Estimates for ideal, clean interfaces

{"formula": "P63/mmc Hf(0001) on I4/mmm MoSi2(001)", "xc": "ML-estimated r²SCAN+rVV10", "interfacial work of separation [J m-2]": 4.4}
{"formula": "hexagonal Ti₂AlC(0001) deposited on CsCl-type PrHg(110)", "xc": "ML-estimated r²SCAN+rVV10", "interfacial work of separation [J m-2]": 2.7}
{"formula": "tetragonal ZrO₂(001) deposited on antiperovskite K₃OI(100)", "xc": "ML-estimated r²SCAN+rVV10", "interfacial work of separation [J m-2]": 1.8}
{"formula": "Al(001) coating on β-silicon nitride-structured Si₃N₄(0001)", "xc": "ML-estimated r²SCAN+rVV10", "remark": "this method failed its lab check", "interfacial work of separation [J m-2]": 1.6}
{"formula": "orthorhombic BaAg₂(112) deposited on monoclinic CuAl(112̄)", "xc": "ML-estimated r²SCAN+rVV10", "interfacial work of separation [J m-2]": 1.9}
{"formula": "cubic TbHg(110) deposited on orthorhombic BiVO₄(010)", "xc": "ML-estimated r²SCAN+rVV10", "remark": "this method failed a lab check: work of separation", "interfacial work of separation [J m-2]": 2.2}
{"formula": "tetragonal BaS₃(100) deposited on orthorhombic SrCaGe(001)", "xc": "ML-estimated r²SCAN+rVV10", "interfacial work of separation [J m-2]": 1.9}
{"formula": "Zr(0001) coating on YOF(0001)", "xc": "ML-estimated r²SCAN+rVV10", "remark": "this method failed a lab check: a work of adhesion's change between two substrates", "interfacial work of separation [J m-2]": 0.8}
{"formula": "D022 NbGa₃(001) deposited on tetragonal BaO₂(001)", "xc": "ML-estimated r²SCAN+rVV10", "remark": "this method failed a lab check: work of separation", "interfacial work of separation [J m-2]": 3.6}
{"formula": "fcc Al(111) deposited on hexagonal Dy(0001)", "xc": "ML-estimated r²SCAN+rVV10", "interfacial work of separation [J m-2]": 2.5}
{"formula": "ZrSi2-type HfGe₂(001) deposited on cubic Si(100)", "xc": "ML-estimated r²SCAN+rVV10", "remark": "this method failed a lab check: work of separation", "interfacial work of separation [J m-2]": 2.5}
{"formula": "rock-salt CdO(100) deposited on cubic RuSi(100)", "xc": "ML-estimated r²SCAN+rVV10", "interfacial work of separation [J m-2]": 2.2}
{"formula": "orthorhombic Gd₃NbO₇(010) deposited on layered antiperovskite Na₄OI₂(001)", "xc": "ML-estimated r²SCAN+rVV10", "interfacial work of separation [J m-2]": 0.3}
{"formula": "Fd-3m LaRu2(110) on C2/c Y2MoO6(010)", "xc": "ML-estimated r²SCAN+rVV10", "remark": "this method failed a lab check: work of separation", "interfacial work of separation [J m-2]": 2.2}
{"formula": "Mo(110) coating on ScN(001)", "xc": "ML-estimated r²SCAN+rVV10", "remark": "this method failed its lab check", "interfacial work of separation [J m-2]": 2.2}
{"formula": "Al(001) coating on WB(110)", "xc": "ML-estimated r²SCAN+rVV10", "remark": "this method has passed no lab check, and failed one on pairs that react", "interfacial work of separation [J m-2]": 2.9}
{"formula": "hexagonal YB₂(101̄0) deposited on PuBr3-type DyCl₃(010)", "xc": "ML-estimated r²SCAN+rVV10", "remark": "this method failed a lab check: work of separation", "interfacial work of separation [J m-2]": 1.3}
{"formula": "Pmc21 AlInN2(100) [wurtzite (11-20)] on P-3m1 ThCu2P2(10-11)", "xc": "ML-estimated r²SCAN+rVV10", "interfacial work of separation [J m-2]": 1.7}
{"formula": "tetragonal Ti₄O₅(100) deposited on orthorhombic Ni₂Ge(100)", "xc": "ML-estimated r²SCAN+rVV10", "interfacial work of separation [J m-2]": 2.7}
{"formula": "Pm-3m LaCd(111) on P63mc AlN(11-20)", "xc": "ML-estimated r²SCAN+rVV10", "remark": "this method failed a lab check: work of separation", "interfacial work of separation [J m-2]": 1.6}
{"formula": "cubic Sr₃SnO(110) deposited on fcc Au(110)", "xc": "ML-estimated r²SCAN+rVV10", "interfacial work of separation [J m-2]": 2.1}
{"formula": "orthorhombic Sr₂Nb₂O₇(010) deposited on orthorhombic Na₂S₅(110)", "xc": "ML-estimated r²SCAN+rVV10", "interfacial work of separation [J m-2]": 0.4}
{"formula": "Li(110) coating on OsO₂(110)", "xc": "ML-estimated r²SCAN+rVV10", "remark": "this method has passed no lab check, and failed one on pairs that react", "interfacial work of separation [J m-2]": 2.8}
{"formula": "P4/mbm Mo3B2(201) on Cmcm VB(010)", "xc": "ML-estimated r²SCAN+rVV10", "interfacial work of separation [J m-2]": 5.4}